Estimates from a network trained on simulations (not simulated directly):

ML-r2SCAN+rVV10, averaged at 300 K run on triclinic Tl2(IO3)3 (P-1) finished: direction-averaged hole mass = 4.2 mₑ
ML-r2SCAN+rVV10 run on Cs3Ba4Np2Tl3Se12 (C2/m) finished: effective mass of holes = 2.27 mₑ
ML-r2SCAN+rVV10 run on tetragonal Ag2InSbSe4 (I-4) finished: effective mass of holes = 0.68 mₑ
ML-r2SCAN+rVV10 run on triclinic C16Li11OBr (P1) finished: effective mass of holes = 1.88 mₑ
ML-r2SCAN run on Li4SnGeO6 (C2) finished: effective mass of holes = 2.83 mₑ
ML-r2SCAN+rVV10 run on rhombohedral Th8H24As6BiN2RbS12 (R-3) finished: effective mass of holes = 3.5 mₑ
ML-r2SCAN run on SrBeSiO(BO3)2 (R3) finished: effective mass of holes = 8.3 mₑ
ML-r2SCAN run on Cs2KTlPd2F10 (C2/c) finished: effective mass of holes = 11.3 mₑ
ML-r2SCAN run on Rb3Li2PtF9 (P-3m1) finished: effective mass of holes = 12.2 mₑ
ML-r2SCAN+rVV10 run on orthorhombic SrSCl (Cmce) finished: effective mass of holes = 0.89 mₑ
ML-r2SCAN+rVV10 run on monoclinic Mn3SnGeH2O4 (P21/c) finished: effective mass of holes = 2.35 mₑ
ML-r2SCAN run on monoclinic LiAgAc2Se4 (P2/m) finished: effective mass of holes = 0.83 mₑ